Machine-learning estimates, not calculations

ML-estimated r²SCAN+rVV10 gives the I4/mmm NbGa₃(101)/Fm-3m Th(111) interface an interface separation energy of 3 J/m^2. ML-estimated r²SCAN+rVV10 gives Fm-3m Cu(111) on P63/mmc V2AlC(0001) an interface separation energy of 4.3 J/m^2. ML-estimated r²SCAN+rVV10 predicts that Pnnm Pd2B(110) on Ibam Ba2ZnAs2(010) (remark: this method failed a lab check: work of separation) has an interface separation energy of 1.8 J/m^2. ML-estimated r²SCAN+rVV10 predicts that the P4/mbm V₃B₂(100)/Ccce AuSn₄(010) interface has an interface separation energy of 2.9 J/m^2. ML-estimated r²SCAN+rVV10 predicts that the Fm-3m LaMg₃(100)/Fm-3m Na₂Te(110) interface (remark: this method failed a lab check: work of separation) has an interface separation energy of 0.7 J/m^2. ML-estimated r²SCAN+rVV10 predicts that the Fm-3m Ni(100)/Fm-3m LaSb(100) interface has an interface separation energy of 2.4 J/m^2. ML-estimated r²SCAN+rVV10 predicts that the P4/nmm AcOCl(001)/Fm-3m SrF₂(110) interface has an interface separation energy of 0.5 J/m^2. ML-estimated r²SCAN+rVV10 gives P6222 NbGe2(10-10) on Pnna GeAsSe(001) (remark: this method failed a lab check: work of separation) an interface separation energy of 1.2 J/m^2. ML-estimated r²SCAN+rVV10 predicts that Pm-3n W(110) on F-43m GaAs(110) (remark: this method failed a lab check: work of separation) has an interface separation energy of 2.7 J/m^2. ML-estimated r²SCAN+rVV10 gives P4/mbm Nb3Si2(110) on P63/mmc NiSb(0001) an interface separation energy of 4.2 J/m^2. ML-estimated r²SCAN+rVV10 gives the Fm-3m ZrC(100)/Pa-3 PdAs₂(100) interface an interface separation energy of 1.5 J/m^2. ML-estimated r²SCAN+rVV10 gives the Pm-3m LaCd(111)/Fm-3m SrCl₂(111) interface (remark: this method failed a lab check: work of separation) an interface separation energy of 0.4 J/m^2. ML-estimated r²SCAN+rVV10 gives Cmcm HfSi2(010) on R-3m Bi2Te3(0001) (remark: this method failed a lab check: work of separation) an interface separation energy of 1.3 J/m^2. ML-estimated r²SCAN+rVV10 predicts that the Fm-3m Co₂MnAl(111)/P-3m1 MgO₂H₂(0001) interface (remark: this method failed a lab check: work of separation) has an interface separation energy of 0.6 J/m^2. ML-estimated r²SCAN+rVV10 predicts that P63/mmc Ti(0001) on P6222 TaGe2(0001) has an interface separation energy of 4.9 J/m^2. ML-estimated r²SCAN+rVV10 gives the Fm-3m Ca(111)/Pm-3n V₃Sb(110) interface an interface separation energy of 2.2 J/m^2. ML-estimated r²SCAN+rVV10 predicts that the P6₃/mmc Ru₂B₃(10-12)/Fdd2 PtF₄(110) interface (remark: this method failed a lab check: work of separation) has an interface separation energy of 2.5 J/m^2. ML-estimated r²SCAN+rVV10 gives Pm-3m YMg(100) on Pm-3m RbCaF3(100) (remark: this method failed a lab check: work of separation) an interface separation energy of 0.8 J/m^2. ML-estimated r²SCAN+rVV10 gives the Fm-3m VN(100)/I4/mmm Na₄OI₂(001) interface (remark: this method failed a lab check: work of separation) an interface separation energy of 0.3 J/m^2. ML-estimated r²SCAN+rVV10 predicts that the Fm-3m Co₂MnSi(110)/R-3c LaAlO₃(10-14) interface (remark: this method failed a lab check: work of separation) has an interface separation energy of 1.3 J/m^2. ML-estimated r²SCAN+rVV10 gives the Ce(111)/fluorite-structured CaF₂(110) interface (remark: this method failed a lab check: a work of adhesion's change between two substrates) a work of interfacial separation per unit area of 0.9 J/m^2. ML-estimated r²SCAN+rVV10 predicts that Pnma ZrGe(001) on Pnma SrY2O4(100) (remark: this method failed a lab check: work of separation) has an interface separation energy of 1.1 J/m^2. ML-estimated r²SCAN+rVV10 predicts that the R-3m KLuS₂(10-11)/P-3m1 Sm₂O₂Se(01-11) interface has an interface separation energy of 0.7 J/m^2. ML-estimated r²SCAN+rVV10 gives the P-3m1 Sb₂Te(0001)/P-3m1 CaCd₂As₂(0001) interface (remark: this method failed a lab check: work of separation) an interface separation energy of 0.6 J/m^2. ML-estimated r²SCAN+rVV10 predicts that Pm-3m PrB6(111) on Pm-3m PdCu3(111) has an interface separation energy of 2.3 J/m^2. ML-estimated r²SCAN+rVV10 predicts that the P6₃/mmc V₂AlC(0001)/Fddd TiGe₂(010) interface has an interface separation energy of 4.2 J/m^2. ML-estimated r²SCAN+rVV10 predicts that Pbcn MgNb2O6(100) on Pna21 CdP2(110) has an interface separation energy of 1.2 J/m^2. ML-estimated r²SCAN+rVV10 predicts that Im-3m W(111) on R-3 ZnGeO3(0001) (remark: this method failed a lab check: work of separation) has an interface separation energy of 2.1 J/m^2. ML-estimated r²SCAN+rVV10 gives the I4₁md NbP(101)/Fm-3m Ca(111) interface an interface separation energy of 2.9 J/m^2. ML-estimated r²SCAN+rVV10 gives the I4/mcm Ta₂B(001)/Fm-3m Rh(100) interface an interface separation energy of 5.9 J/m^2. ML-estimated r²SCAN+rVV10 gives Immm Ti3B4(001) on Pnma IrSi(101) an interface separation energy of 3.8 J/m^2. ML-estimated r²SCAN+rVV10 predicts that the I4/mmm NbGa₃(101)/I4/mcm Mo₅Si₃(101) interface has an interface separation energy of 3.9 J/m^2.